{"formula": "RhPTe", "sg": "Pbca", "xc": "ML-HSE", "estimated VBM–CBM gap [eV]": 1.10}
{"formula": "monolayer antimonene on Ni(110)", "xc": "ML-r2SCAN+rVV10", "unrelaxed separation energy per unit area [J m⁻²]": 3.06}